According to ML-r²SCAN+U+rVV10, the (1-31) facet of In2Cr3F8 (No. 2) (from the bulk band edges) has a valence band maximum below the vacuum level of 4.71 eV.
According to ML-r²SCAN, Cs3K3ZnF8 (R-3m) has an average electron effective mass of 0.55 m0.
According to ML-r²SCAN+rVV10 with HSE06 band edges, HfPdSn(110) covered by CrO2(100) (remark: this method failed a lab check) has a barrier height Φ_Bn of 0.54 eV.
At the ML-r²SCAN level, the (001) facet of TaCo2 (No. 71) shows an E_vac − E_F of 4.56 eV.
According to ML-r²SCAN, the (102) facet of Sc2RhAl (No. 123) has an E_vac − E_F of 3.81 eV.
According to ML-r²SCAN+rVV10 with HSE06 band edges, KMgF3(100) covered by IrSi(010) (remark: this method failed a lab check) has a barrier height Φ_Bn of 4.38 eV.
At the ML-r²SCAN level, Hf6FeSb2 (P-62m) shows a room-temperature resistivity of 62 μΩ·cm.
According to ML-r²SCAN, Mg2Ga2PN5 (No. 8) has a ΔE_f of -0.86 eV atom⁻¹.